Output of a DFT surrogate (not simulated directly).

Q: What does ML-r2SCAN+rVV10 with HSE06 band edges give for Fm-3m SrS(100) on Fd-3m Ge(110), fit 3?
A: The valence band lineup (SrS measured from Ge) is -2.17 eV.

Q: What does ML-r2SCAN+rVV10 with HSE06 band edges give for v$_{S}$ in Er$_{3}$NdS$_{6}$ in P2$_{1}$/m (growth conditions most conducive to defect formation) (remark: further charges may be stable)?
A: The defect formation energy at mid-gap is -0.67 eV.

Task: estimate the ML-r2SCAN+rVV10 with HSE06 band edges result for a film of cubic ZnSe(100) on cubic GaP(111)B, coincidence cell 2.
Answer: valence band lineup (ZnSe measured from GaP) -0.39 eV

Q: What does ML-DFT-HSE06 give for Si6H4Br2O7U in C2?
A: The predicted band gap is 2.95 eV.

Q: What does ML-r2SCAN+rVV10 give for Pd(110)/1L GeSe?
A: The unrelaxed work of separation W$_{sep}$ is 3.49 J m⁻².

Task: estimate the ML-r2SCAN+rVV10 result for a-ScTaO$_{x}$ (Sc:Ta = 53:47) (remark: a learned potential made the glass).
Answer: elastic modulus 117 GPa

Q: What does ML-r2SCAN with HSE06 band edges give for v$_{O}$ in K$_{2}$C$_{6}$ON$_{8}$ in Fddd (growth conditions most conducive to defect formation) (remark: further charges may be stable)?
A: The defect formation energy at mid-gap is 1.39 eV.

Task: estimate the ML-DFT-r2SCAN result for Tb$_{2}$Si$_{4}$CN$_{6}$ in P2$_{1}$/c.
Answer: electron effective mass m* 1.89 m_0